# Machine-learning estimates (not simulated directly)

We ran ML-r2SCAN on the (010) FeCoB surface [Fmmm, orthorhombic] and found that its F adsorption energy (r2SCAN) is -1.02 eV.

When the (110) surface of Se3Fe [Pmmm] is calculated with ML-r2SCAN, the H adsorption energy (r2SCAN) is -0.01 eV.

When the (100) Zr6N5 surface [C2/m, monoclinic] is calculated with an ML model of the study of adsorption in HSE06 (starting from r²SCAN's structures), the O adsorption energy (HSE06) is -3.01 eV.

We ran ML-r2SCAN on the (10-12) In3Mn surface [P6_3/mmc, hexagonal] and found that its H2O adsorption energy using the regularized-restored SCAN (r²SCAN) functional is -0.35 eV.

We ran an ML model of the study of adsorption in HSE06+D4 (starting from r²SCAN's structures) on the (102) surface of MnAl2Ge [P4/nmm] and found that its adsorption energy of hydrogen from HSE06 with the D4 dispersion correction is -0.31 eV.

When the (001) VAuHg surface [Amm2, orthorhombic] is calculated with ML-RPBE, the ΔE_O (RPBE) is 2.18 eV.

We ran an ML model of the study of adsorption in HSE06 (starting from r²SCAN's structures) on the (113) MnRhPt2 surface [Amm2, orthorhombic] and found that its H adsorption energy (HSE06) is -0.72 eV.

We ran ML-RPBE on the (21-31) Sc7Pd3H8 surface [P6_3mc, hexagonal] and found that its ΔE_N (RPBE) is -2.08 eV.

We ran an ML model of the study of adsorption in HSE06 (starting from r²SCAN's structures) on the (101) Ag4Bi2Te5 surface [Pnna, orthorhombic] and found that its H adsorption energy (HSE06) is 0.67 eV.

We ran ML-RPBE on the (010) PdAs4 surface [Pmna, orthorhombic] and found that its ΔE_H (RPBE) is 0.20 eV.

When the (100) YCu6Si2 surface [P4/mmm, tetragonal] is calculated with ML-r2SCAN, the H adsorption energy (r2SCAN) is -0.57 eV.

When the (20-1) surface of V2W4O17 [C2/m] is calculated with an ML model of the study of adsorption in HSE06 (starting from r²SCAN's structures), the H adsorption energy (HSE06) is -1.02 eV.

We ran ML-r2SCAN on the (11-24) surface of GaY4N3 [P63/mmc] and found that its OH adsorption energy using the regularized-restored SCAN (r²SCAN) functional is -2.69 eV.

We ran an ML model of the study of adsorption in HSE06 (starting from r²SCAN's structures) on the (001) Ta2Co3Ga3 surface [Immm, orthorhombic] and found that its E_ads of CO (HSE06) is -1.32 eV.

We ran an ML model of the study of adsorption in HSE06+D4 (starting from r²SCAN+rVV10's structures) on the (010) Tl2Au2ZrTe4 surface [Imm2, orthorhombic] and found that its adsorption energy of sulfur from HSE06 with the D4 dispersion correction is 0.37 eV.

We ran ML-r2SCAN on the (105) Al2WN3 surface [I4/mmm, tetragonal] and found that its H adsorption energy (r2SCAN) is -1.06 eV.

We ran ML-r2SCAN on the (0001) ZrNb6In surface [R-3m, rhombohedral] and found that its H adsorption energy (r2SCAN) is -1.04 eV.

When the (110) Sc6Mg2CN surface [Fm-3m, cubic] is calculated with ML-RPBE, the ΔE_O (RPBE) is -3.50 eV.

When the (10-1) surface of PtMoO4 [P2/m] is calculated with ML-RPBE, the ΔE_Cl (RPBE) is -0.18 eV.

When the (0001) Ti2Fe5Mo2Hg2Rh16 surface [R-3m, rhombohedral] is calculated with ML-BEEF-vdW, on RPBE's structures, the energy of adsorption Ead of oxygen at the BEEF-vdW level is 1.60 eV.

We ran an ML model of the study of adsorption in HSE06+D4 (starting from r²SCAN's structures) on the (001) MnZn5Cu8Au6 surface [I4/mmm, tetragonal] and found that its adsorption energy of hydrogen from HSE06 with the D4 dispersion correction is 0.17 eV.

We ran an ML model of the study of adsorption in HSE06+D4 (starting from r²SCAN's structures) on the (100) surface of Y5Mg [P4/mmm] and found that its adsorption energy of hydrogen from HSE06 with the D4 dispersion correction is -1.19 eV.

We ran an ML model of the study of adsorption in HSE06 (starting from r²SCAN's structures) on the (11-2) Mg8Rh2Zn surface [C2/m, monoclinic] and found that its H adsorption energy (HSE06) is -0.48 eV.

We ran ML-r2SCAN on the (111) surface of MnSc7 [Fm-3m] and found that its Cl adsorption energy (r2SCAN) is -3.34 eV.